Machine-learning estimates, not calculations

1. ZnTe, Se_Te-V_Te pair, q = 0, zinc-blende: surrogate r2SCAN diffusion barrier 2.01 eV
2. C (Fd-3m), interstitial Cr diffusion, diamond-cubic, charge +1: ML-r2SCAN activation energy for migration 1.96 eV
3. SiC (P63mc), chlorine migration by the vacancy mechanism, 4H, on Si's site, paired with a vacancy of Si, charge -1: estimated HSE06 activation energy for migration 5.15 eV
4. zinc-blende CdTe, diffusing Ar interstitials [0]: surrogate r2SCAN activation energy for migration 0.74 eV